Crystal  Symmetry  Method  Electron density of states mass [m_e]
monoclinic Si8H5KO4  P21/c, #14  ML-r²SCAN+rVV10  2.5
KEuV4O12  P21  ML-r2SCAN meta-GGA  12
trigonal Cs3LaFe2O6  P-3m1, #164  ML-r2SCAN meta-GGA  6
monoclinic Ba6PdSe5  C2/m, #12  ML-r²SCAN+rVV10  3
monoclinic Ca2InNiO6  P21/c, #14  ML-r2SCAN meta-GGA  3
orthorhombic Mn3(BO3)2  Pnnm, #58  ML-r²SCAN+U  0.5
tetragonal LaAgMo2O8  I-4, #82  ML-r2SCAN meta-GGA  3
tetragonal Rb2PoBr6  I4/m, #87  ML-r²SCAN+rVV10  1.2
orthorhombic K2LiAlP2  Ibam, #72  ML-r²SCAN+rVV10  1.0
monoclinic PbOsCl6  C2/c, #15  ML-r²SCAN+rVV10  11
K3PaGe2Te6  C2/m  ML-r²SCAN+rVV10  23
trigonal YSiTe3  P-31m, #162  ML-r²SCAN+rVV10  1.0
cubic KAgNiF6  F-43m, #216  ML-r²SCAN+U  4
K3CuS2  R-3c  ML-r²SCAN+rVV10  0.5
triclinic F10H14MnSe4O8  P-1, #2  ML-r²SCAN+rVV10  6
monoclinic Li3Cd2PaS6  C2/m, #12  ML-r2SCAN meta-GGA  19
monoclinic Na4(OH)3Cl  P21/m, #11  ML-r2SCAN meta-GGA  0.5
orthorhombic Cs5BiO  Immm, #71  ML-r²SCAN+rVV10  0.20
orthorhombic RbCaPO4  Pnma, #62  ML-r2SCAN meta-GGA  0.5
orthorhombic GeSeS  Pmm2, #25  ML-r²SCAN+rVV10  0.4
rhombohedral CaSnSe2  R-3m, #166  ML-r²SCAN+rVV10  0.4
tetragonal Sr2VO4F  I41/amd, #141  ML-r2SCAN meta-GGA  4
NaTlCdF6  P42nm  ML-r2SCAN meta-GGA  0.6
triclinic CrMgSe4  P1, #1  ML-r²SCAN+rVV10  3
monoclinic Rb2CrCl5  Cc, #9  ML-r²SCAN+U+rVV10  5
monoclinic SnBiRuF9  P21/c, #14  ML-r²SCAN+rVV10  13
monoclinic Bi3Te3SO9F9  Cm, #8  ML-r2SCAN meta-GGA  4
Ca3Br5Cl  C2/c  ML-r²SCAN+rVV10  1.0
triclinic Ba3Ag2Po6Bi6S8  P-1, #2  ML-r²SCAN+rVV10  0.4
trigonal KLaBaBr6  P-31c, #163  ML-r²SCAN+rVV10  41
cubic KPaO3  Pn-3, #201  ML-r2SCAN meta-GGA  23
triclinic Li3Ga(BO3)2  P-1, #2  ML-r2SCAN meta-GGA  0.6